Estimated by a model fitted to DFT

crystal; system; method; pairing energy (energy cost of separating the pair) for neutral pair from neutral constituents [eV]
4H-carborundum; N-P pair (N_{Si}–P_{Si}); ML-HSE06; 1.56